Task: estimate the ML-HSE06 result for SrBiF5 (#57).
Answer: predicted band gap 6.68 eV

Task: estimate the ML-DD-r²SCANH with spin-orbit coupling result for RaPdTeO6 (#149).
Answer: predicted band gap 4.11 eV

Task: estimate the ML-HSE06 result for Rb3SmSb2 (#64) (remark: 4f levels left out).
Answer: predicted band gap 1.58 eV

Task: estimate the ML-HSE06 result for C10H16O (#4).
Answer: predicted band gap 5.57 eV

Task: estimate the ML-HSE06 result for EuBiTe3O12 (#15).
Answer: predicted band gap 3.01 eV

Q: What does ML-HSE06 give for Tl3AuO6 (#2)?
A: The predicted band gap is 0.77 eV.

Task: estimate the ML-HSE06 result for BaGe(AsO4)2 (#147).
Answer: predicted band gap 5.25 eV

Task: estimate the ML-HSE06 result for Be3N2 (#167).
Answer: predicted band gap 4.57 eV

Q: What does ML-HSE06 give for Li2Re2Sb24W6C9 (#81)?
A: The predicted band gap is 0.44 eV.

Task: estimate the ML-HSE06 result for PbIn2I8 (#12).
Answer: predicted band gap 2.71 eV

Q: What does ML-HSE06 give for RbH (#63)?
A: The predicted band gap is 3.91 eV.

Q: What does ML-HSE06 give for BaSr2MoN4 (#31)?
A: The predicted band gap is 3.01 eV.